formula & method & remark & result \\
\hline
Ge$_{0.15625}$Si$_{0.84375}$/Sn$_{0.0625}$Si$_{0.9375}$ heterojunction grown on Ge(001) & ML-HSE06 + spin-orbit coupling & this method failed a lab check & conduction band offset (Si$_{0.9375}$Sn$_{0.0625}$ relative to Si$_{0.84375}$Ge$_{0.15625}$) 0.02 eV \\
Ga$_{0.125}$In$_{0.875}$P/Ge heterojunction grown on GaAs(001) & ML-HSE06 + spin-orbit coupling & this method failed a lab check & conduction band offset (Ge relative to In$_{0.875}$Ga$_{0.125}$P) 0.06 eV \\
ZnSe0.875Te0.125/Al0.0625Ga0.9375P0.875Sb0.125 on InP(001) & ML-HSE06 + spin-orbit coupling & this method failed a lab check & conduction band offset (Al$_{0.0625}$Ga$_{0.9375}$P$_{0.875}$Sb$_{0.125}$ relative to ZnSe$_{0.875}$Te$_{0.125}$) -0.14 eV \\
In0.125Ga0.875P0.75Sb0.25/In0.25Al0.75P on GaAs(001) & ML-HSE06 + spin-orbit coupling & this method failed a lab check & conduction band offset (In$_{0.25}$Al$_{0.75}$P relative to In$_{0.125}$Ga$_{0.875}$P$_{0.75}$Sb$_{0.25}$) -0.39 eV \\
In0.25Ga0.75As0.1875P0.8125/In0.125Ga0.875As0.6875P0.3125 on GaAs(001) & ML-HSE06 + spin-orbit coupling & this method failed a lab check & conduction band offset (In$_{0.125}$Ga$_{0.875}$As$_{0.6875}$P$_{0.3125}$ relative to In$_{0.25}$Ga$_{0.75}$As$_{0.1875}$P$_{0.8125}$) -0.19 eV \\
Ga$_{0.5625}$In$_{0.4375}$As/AlP$_{0.3125}$As$_{0.6875}$ heterojunction grown on GaAs(001) & ML-HSE06 + spin-orbit coupling & this method failed a lab check & conduction band offset (AlAs$_{0.6875}$P$_{0.3125}$ relative to In$_{0.4375}$Ga$_{0.5625}$As) 0.30 eV \\
Al$_{0.3125}$Ga$_{0.6875}$As$_{0.5}$Sb$_{0.5}$/InP heterojunction grown on InP(110) & ML-HSE06 + spin-orbit coupling & this method failed a lab check & conduction band offset (InP relative to Al$_{0.3125}$Ga$_{0.6875}$As$_{0.5}$Sb$_{0.5}$) -0.45 eV \\
Ga$_{0.1875}$In$_{0.8125}$As/Al$_{0.1875}$In$_{0.8125}$As heterojunction grown on In$_{0.125}$Al$_{0.875}$Sb(001) & ML-HSE06 + spin-orbit coupling & this method failed a lab check & conduction band offset (In$_{0.8125}$Al$_{0.1875}$As relative to In$_{0.8125}$Ga$_{0.1875}$As) 0.25 eV \\
Al0.3125Ga0.6875As0.125P0.875/Al0.875Ga0.125As0.75Sb0.25 on GaAs0.125P0.875(001) & ML-HSE06 + spin-orbit coupling & this method failed a lab check & conduction band offset (Al$_{0.875}$Ga$_{0.125}$As$_{0.75}$Sb$_{0.25}$ relative to Al$_{0.3125}$Ga$_{0.6875}$As$_{0.125}$P$_{0.875}$) -0.38 eV \\
In0.3125Al0.625Ga0.0625As/ZnSe on In0.5625Ga0.4375As(001) & ML-HSE06 + spin-orbit coupling & this method failed a lab check & conduction band offset (ZnSe relative to In$_{0.3125}$Al$_{0.625}$Ga$_{0.0625}$As) -0.18 eV \\
In$_{0.375}$Ga$_{0.625}$As$_{0.375}$Sb$_{0.625}$/InP heterojunction grown on GaAs(001) & ML-HSE06 + spin-orbit coupling & this method failed a lab check & conduction band offset (InP relative to In$_{0.375}$Ga$_{0.625}$As$_{0.375}$Sb$_{0.625}$) -0.07 eV \\
In0.0625Ga0.9375As0.875P0.125/InP on Ge(110) & ML-HSE06 + spin-orbit coupling & this method failed a lab check & conduction band offset (InP relative to In$_{0.0625}$Ga$_{0.9375}$As$_{0.875}$P$_{0.125}$) -0.11 eV \\
In0.25Ga0.75As0.125Sb0.875/InAs0.6875P0.3125 on In0.25Ga0.75As(001) & ML-HSE06 + spin-orbit coupling & this method failed a lab check & conduction band offset (InAs$_{0.6875}$P$_{0.3125}$ relative to In$_{0.25}$Ga$_{0.75}$As$_{0.125}$Sb$_{0.875}$) -0.59 eV \\
InAs/Hg0.625Zn0.375Se on Hg0.625Cd0.375S(001) & ML-HSE06 + spin-orbit coupling & this method failed a lab check & conduction band offset (Hg$_{0.625}$Zn$_{0.375}$Se relative to InAs) -0.30 eV \\
Hg0.3125Cd0.6875S/In0.875Al0.125As on GaP0.0625Sb0.9375(001) & ML-HSE06 + spin-orbit coupling & this method failed a lab check & conduction band offset (In$_{0.875}$Al$_{0.125}$As relative to Hg$_{0.3125}$Cd$_{0.6875}$S) 0.11 eV \\
AlAs/In$_{0.25}$Ga$_{0.75}$As$_{0.375}$P$_{0.625}$ heterojunction grown on AlAs(110) & ML-HSE06 + spin-orbit coupling & this method failed a lab check & conduction band offset (In$_{0.25}$Ga$_{0.75}$As$_{0.375}$P$_{0.625}$ relative to AlAs) -0.06 eV \\